Machine-learning estimates for known or invented materials

ML-r2SCAN+rVV10 with HSE06 band edges run on body-centered tetragonal In (001) contact on orthorhombic LaGaO₃ (110) (remark: this method failed a lab check) finished: electron barrier = 1.66 eV
ML-r2SCAN+rVV10 with HSE06 band edges run on cubic BaNbO₃ (100) contact on trigonal CuScS₂ (112̄0) (remark: this method failed a lab check) finished: electron barrier = 0.42 eV
ML-r2SCAN+rVV10 with HSE06 band edges run on orthorhombic Mo₂C (010) contact on trigonal La₂O₂S (0001), coincidence cell 2 (remark: this method failed a lab check) finished: electron barrier = 1.02 eV
ML-r2SCAN+rVV10 with HSE06 band edges run on P6/mmm VB2(10-11) on P-4m2 AlInAs2(100) [zincblende (110)] (remark: this method failed a lab check) finished: electron barrier = 0.29 eV
ML-r2SCAN+rVV10 with HSE06 band edges run on cubic MgPd (110) contact on tetragonal CdSnAs₂ (110) (remark: this method failed a lab check) finished: electron barrier = -0.38 eV
ML-r2SCAN+rVV10 with HSE06 band edges run on trigonal Sb₂Te (0001) contact on hexagonal Al₅C₃N (0001) (remark: this method failed a lab check) finished: electron barrier = 1.52 eV
ML-r2SCAN+rVV10 with HSE06 band edges run on Pm-3m YZn(111) on P63/mmc MoSe2(0001) (remark: this method failed a lab check) finished: electron barrier = 0.48 eV
ML-r2SCAN+rVV10 with HSE06 band edges run on I4/mmm MoSi2(001) on Pca21 HfO2(100) (remark: this method failed a lab check) finished: electron barrier = 1.55 eV
ML-r2SCAN+rVV10 with HSE06 band edges run on cubic YZn (110) contact on zircon-type TaBO₄ (110) (remark: this method failed a lab check) finished: electron barrier = 0.81 eV
ML-r2SCAN+rVV10 with HSE06 band edges run on tetragonal TaAs (001) contact on cubic C (100) (remark: this method failed a lab check) finished: electron barrier = 4.30 eV
ML-r2SCAN+rVV10 with HSE06 band edges run on TiSi₂ (021) (Cmcm) contact on orthorhombic OsAs₂ (001), coincidence cell 2 (remark: this method failed a lab check) finished: electron barrier = 0.63 eV
ML-r2SCAN+rVV10 with HSE06 band edges run on B2 ErMg (100) contact on orthorhombic LaYO₃ (110), coincidence cell 4 (remark: this method failed a lab check; 4f levels left out) finished: electron barrier = 1.71 eV
ML-r2SCAN+rVV10 with HSE06 band edges run on δ-Ni₂Si (100) contact on rhombohedral AgScO₂ (0001) (remark: this method failed a lab check) finished: electron barrier = 2.20 eV
ML-r2SCAN+rVV10 with HSE06 band edges run on Pbcn W2C(010) on P-4m2 InGaAs2(100) [zincblende (110)] (remark: this method failed a lab check) finished: electron barrier = 0.00 eV
ML-r2SCAN+rVV10 with HSE06 band edges run on cubic TmAu (100) contact on cubic Dy₂O₃ (110) (remark: this method failed a lab check; 4f levels left out) finished: electron barrier = 0.75 eV
ML-r2SCAN+rVV10 with HSE06 band edges run on tetragonal TiAlN₂ (001) [rock salt (100)] contact on orthorhombic SiS₂ (010) (remark: this method failed a lab check) finished: electron barrier = 0.86 eV
ML-r2SCAN+rVV10 with HSE06 band edges run on 413 MAX phase AlTi₄N₃ (0001) contact on cubic InAs (110) (remark: this method failed a lab check) finished: electron barrier = -0.53 eV
ML-r2SCAN+rVV10 with HSE06 band edges run on Im-3m Nb(110) on P-3m1 SrZn2As2(0001) (remark: this method failed a lab check) finished: electron barrier = 0.42 eV
ML-r2SCAN+rVV10 with HSE06 band edges run on hexagonal WN (101̄2) contact on tetragonal InGaAs₂ (100) [zincblende (110)] (remark: this method failed a lab check) finished: electron barrier = -0.05 eV
ML-r2SCAN+rVV10 with HSE06 band edges run on P63/mmc Zr2InN(0001) on Fm-3m NaBr(100) (remark: this method failed a lab check) finished: electron barrier = 0.64 eV
ML-r2SCAN+rVV10 with HSE06 band edges run on monoclinic TiO (001) contact on InSe (0001) (P6̄m2), coincidence cell 2 (remark: this method failed a lab check) finished: electron barrier = 0.26 eV
ML-r2SCAN+rVV10 with HSE06 band edges run on P21/c MoO2(010) on P-4m2 AlInP2(100) [zincblende (110)] (remark: this method failed a lab check) finished: electron barrier = 1.21 eV
ML-r2SCAN+rVV10 with HSE06 band edges run on tetragonal Nb₅Se₄ (100) contact on triclinic In₄Sn₃O₁₂ (100) (remark: this method failed a lab check) finished: electron barrier = -0.58 eV
ML-r2SCAN+rVV10 with HSE06 band edges run on cubic DyH₂ (111) contact on monoclinic LaVO₄ (010) (remark: this method failed a lab check; 4f levels left out) finished: electron barrier = 0.55 eV